ML estimates for real and hypothetical materials (not first-principles results)

Crystal	Functional	Shortest interatomic distance across the interface [Å]
YGe(111)/InGaSb2(112) [zincblende (110)] interface	ML-r2SCAN+rVV10	2.60